- Sr5Mo2N7 (P-1), O on N's site, in the growth that favours it most: ML-r2SCAN with HSE06 band edges (remark: further charges may be stable) formation energy with Fermi level at valence band top (charge -1) 3.13 eV